Rough figures, taken from calculations and perturbed at random

approximate HSE06 predicts that the Cl-on-Se substitution directly beside the V_Zn defect in zinc-blende ZnSe has a charge-neutral pair binding energy of 3.27 eV. approximate HSE06 predicts that Al replacing an Y atom next to N replacing an O atom in bixbyite Y2O3 has a binding energy (positive if they attract) (Fermi level at the conduction band's bottom) of -0.08 eV. approximate HSE06 gives a single Mg atom replacing Sc with a vacancy on the Sc sublattice as its nearest neighbour in bixbyite Sc2O3 a binding energy for all-neutral constituents of 1.35 eV. approximate HSE06 gives interstitial hydrogen beside oxygen substituting for arsenic in zinc-blende GaAs a E_B (neutral) of 2.71 eV.